Estimates, from a fitted model

For each compound: ML-estimated mean atomic volume [Å³]; ML-estimated Debye temperature Θ_D [K]; ML-estimated heat of formation [eV atom⁻¹]; ML-estimated bulk modulus [gigapascals]
K2Se5, 30, 173, -0.63, 17
Dy6FeSe2, 25, 209, -0.9, 64
hexagonal CuSSb (#194), 22, 250, -0.22, 62
tetragonal Cu2O8PSi2 (#100), 11.7, 475, -2.3, 71
In4O11Sc2Sr2, 12.9, 444, -2.7, 150
PH3CINF9, 14.1, 174, -1.7, 10
Co4GaSm, 14.5, 322, -0.29, 120
LiNd2.4Eu0.6O4, 14.3, 376, -3.2, 110
BaLa2CoO5, 15.3, 336, -3.0, 110
CoRh4Se8, 17.9, 273, -0.48, 110
O13S2Tb2Te2, 13.9, 299, -2.1, 50
Ag2Dy8Se13, 26, 211, -1.8, 63
CuNaSe4, 24, 189, -0.39, 27
InKMnP4Sr3, 27, 260, -0.9, 43
Al3BrCs4Ge3O12, 19.8, 289, -2.5, 44
Na2SnF4, 15.2, 285, -2.7, 29
Ba3ClGaO4, 19.3, 287, -2.9, 69
As3Ga2Rb2, 29, 213, -0.55, 31
CaNdHC2O6 (C2/c), 11.8, 399, -2.4, 77
Tb2Zr, 29, 194, -0.06, 50
ZnH6C4N3S, 11.3, 291, -0.08, 16
AgCsF4, 19.5, 152, -1.8, 19
ErGeO4Rb, 16.0, 349, -2.8, 78
Ga4NaPt4, 16.3, 249, -0.61, 140
FeInSb3Se7, 25, 189, -0.34, 37
CuEu2O14P4, 12.6, 400, -2.7, 79
Cd2HNaO13Si5, 12.2, 463, -2.6, 76
C6Cl2CrN4O12, 15.9, 263, -0.72, 15
K2Mn3Se4, 26, 190, -1.1, 25
C3GdK3O9, 14.1, 354, -2.3, 49
KCa2Ta3O10, 13.8, 415, -3.1, 100
AgLaOSe, 19.8, 253, -2.2, 73